Estimated by a model fitted to DFT

| compound | symmetry | system | functional | result |
|---|---|---|---|---|
| c-Si | - | 1NN complex of an interstitial Cr atom with Sb at a site normally held by Si | surrogate HSE06 | binding energy when E_F lies at mid-gap -0.36 eV |
| beta-Ga2O3 | C2/m | Mo substituting for Ga with F substituting for O as its nearest neighbour | ML-predicted HSE06 | energy lowering upon pairing, F_O(+1) + Mo_Ga(+2) → F_O–Mo_Ga(+3) -0.94 eV |
| α-quartz SiO2 | P3221 | Ca on Si's site next to S on O's site | ML-HSE06 | binding energy of the complex formed via Ca_Si(+1) + S_O(+1) → Ca_Si–S_O(+2) 5.43 eV |
| bulk 2H-WS2 | - | F_S-Lu_W pair | estimated HSE06 | binding energy when E_F lies at the conduction band's bottom 0.88 eV |
| hafnon, HfSiO4 | - | Y occupying one Hf site and substitutional Fe on the Hf site on neighbouring sites | surrogate HSE06 | reaction energy gain for Fe_Hf(0) + Y_Hf(-1) → Fe_Hf–Y_Hf(-1) 0.13 eV |
| 4H-SiC | P63mc | oxygen in place of one carbon atom next to an extra, interstitial chlorine atom | surrogate HSE06 | charge-conserving binding energy for O_C(0) + Cl_i(+1) → O_C–Cl_i(+1) 3 eV |
| monoclinic ZrO2 | P21/c | Al in place of one Zr atom paired with Re replacing a Zr atom | estimated HSE06 | binding energy for Al_Zr(-1) + Re_Zr(+2) → Al_Zr–Re_Zr(+1) 0.65 eV |
| Ge-I | - | extra F atom between lattice sites and the Ag_Ge substitutional defect side by side | ML-HSE06 | binding energy with the Fermi level at the conduction band's bottom 0.07 eV |